Surrogate-model predictions

ferroelectric orthorhombic hafnium(IV) oxide, fluorine-lanthanum pair (F(O)–La(Hf)) | estimated hybrid DFT (HSE06) | E_b for (F(O)-La(Hf))²⁻ from F(O)⁻ + La(Hf)⁻ (energy cost of separating the pair): 0.48 eV
beta-gallium sesquioxide (C2/m), complex of copper at an interstitial site and vanadium at an interstitial site | ML-predicted hybrid DFT (HSE06) | E_b for (Cu(i)-vanadium(i))⁺ from Cu(i)⁺ + vanadium(i)⁰ (energy cost of separating the pair): 0.59 eV
wurtzite gallium mononitride (P6_3mc), magnesium-carbon pair (Mg(Ga)–C(i)) | surrogate hybrid DFT (HSE06) | E_b for neutral pair from neutral constituents (energy cost of separating the pair): 2.79 eV
4H-carborundum (P6_3mc), sulfur-tellurium pair (S(C)–Te(Si)) | ML-estimated hybrid DFT (HSE06) | E_b for (S(C)-Te(Si))²⁺ from S(C)²⁺ + Te(Si)⁰ (energy cost of separating the pair): 0.7 eV
diamond cubic elemental silicon (Fd-3m), carbon-potassium pair (C(Si)–K(i)) | ML-predicted hybrid DFT (HSE06) | E_b for Fermi energy at mid-gap (energy cost of separating the pair): -0.21 eV
cubic gallium monoarsenide, niobium-rhenium pair (Nb(Ga)–Re(Ga)) | ML-predicted hybrid DFT (HSE06) | E_b for neutral pair from neutral constituents (energy cost of separating the pair): 0.31 eV
monoclinic zirconium(IV) oxide, cobalt-fluorine pair (Co(i)–F(i)) | ML-predicted hybrid DFT (HSE06) | E_b for (Co(i)-F(i))²⁺ from Co(i)²⁺ + F(i)⁰ (energy cost of separating the pair): 0.75 eV
zirconium(IV) silicate (ZrSiO4) (I4_1/amd), calcium-nitrogen pair (Ca(Si)–N(O)) | ML-estimated hybrid DFT (HSE06) | E_b for Fermi energy at mid-gap (energy cost of separating the pair): -0.55 eV
diamond-cubic germanium, aluminum-zinc pair (Al(Ge)–Zn(Ge)) | estimated hybrid DFT (HSE06) | E_b for (Al(Ge)-Zn(Ge))³⁻ from Al(Ge)⁻ + Zn(Ge)²⁻ (energy cost of separating the pair): -0.93 eV
zincblende indium monophosphide, boron-scandium pair (B(In)–Sc(In)) | surrogate hybrid DFT (HSE06) | E_b for neutral pair from neutral constituents (energy cost of separating the pair): -0.01 eV
bixbyite diindium trioxide (Ia-3), aluminum-nickel pair (Al(In)–Ni(i)) | estimated hybrid DFT (HSE06) | E_b for neutral pair from neutral constituents (energy cost of separating the pair): 0.35 eV
hexagonal lanthanum sesquioxide (P-3m1), manganese-lithium pair (Mn(La)–Li(i)) | ML-predicted hybrid DFT (HSE06) | E_b for (Mn(La)-Li(i))⁺ from Mn(La)⁰ + Li(i)⁺ (energy cost of separating the pair): 0.42 eV
CuAu-I ordered In0.5Ga0.5As, iron-tantalum pair (Fe(In)–Ta(Ga)), ordered arrangement of the alloy atoms | ML-predicted hybrid DFT (HSE06) | E_b for neutral pair from neutral constituents (energy cost of separating the pair): 0.67 eV
zincblende gallium monophosphide (F-43m), selenium-phosphorus pair (Se(P)–P(i)) | surrogate hybrid DFT (HSE06) | E_b for (Se(P)-P(i))²⁺ from Se(P)⁺ + P(i)⁺ (energy cost of separating the pair): -0.65 eV
anatase titanium(IV) oxide, aluminum-yttrium pair (Al(Ti)–Y(Ti)) | estimated hybrid DFT (HSE06) | E_b for (Al(Ti)-Y(Ti))²⁻ from Al(Ti)⁻ + Y(Ti)⁻ (energy cost of separating the pair): -0.01 eV